Surrogate-model predictions for materials that may not exist (not first-principles results).

| Crystal | Space group | System | Method | Remark | Result |
|---|---|---|---|---|---|
| Bi2CrCa | P4/nmm | - | ML-DFT (r2SCAN) | - | lowest energy among non-FM spin configurations, referenced to FM -160 meV per magnetic atom |
| GaMn6ZrSi11B22 | Pmmm | - | ML-DFT (r2SCAN) | - | lowest volume plasmon energy Ep 22.5 eV |
| Ca4Zn | I4/mmm | - | ML-DFT (r2SCAN) | - | minimum plasma frequency 3.99 eV |
| Bi3Zn6O | Cmce | - | ML-r²SCAN+rVV10 | - | density of states at the Fermi level with spin-orbit coupling 0.196 per eV per atom |
| TiCuLaPbO6 | P4/mmm | neutral O vacancy defect (Vac_O) | ML-r²SCAN+U | - | change in net spin moment caused by a single vacancy -0.002 Bohr magnetons |
| TaTi4N4 | I4/m | - | ML-DFT (r2SCAN) | - | volume 10.6 Å³ per atom |
| InNp9Ho2N18 | P21212 | - | ML-r²SCANh | 4f moments left out | total magnetic moment per atom 0.387 μB per atom |
| CuLu2Sb4O10 | P21/c | - | ML-r²SCAN and HSE06 | - | sum of IR intensities 13011 km/mol |
| ZrSnCoSe3 | Cmcm | - | ML-DFT (r2SCAN) | - | molecular-field ordering temperature 239 K |
| WN(10-10)/ZrMo2(100) interface | - | - | ML-r²SCAN+rVV10 | - | contact potential difference V_CPD 1.43 eV |
| MoSi2O7 | P21 | - | ML-r²SCAN+U and HSE06 | - | maximum piezoelectric coupling k² for the thickness mode 3.43 % |
| Si17H17ClO3 | P-1 | - | ML-r²SCAN+rVV10 shifted to the HSE06 gap | - | νd 11.2 |
| Y3Mg2Ru2CuFe | Amm2 | - | ML-DFT (r2SCAN) | - | universal anisotropy index (5G_V/GR + KV/KR − 6) 0.45 |
| C14H14N2O6Sn | C2/c | - | ML-DFT (r2SCAN) | - | bandgap (r2SCAN, SOC not included) 3.35 eV |
| NaSb3Se3 | Pnma | - | ML-r²SCAN+rVV10 | - | me* along c 0.76 m0 |
| K2AcIn4Pt2 | P3m1 | - | ML-r²SCAN+rVV10 | - | √⟨v_F²⟩ 5.36 ×10⁵ m/s |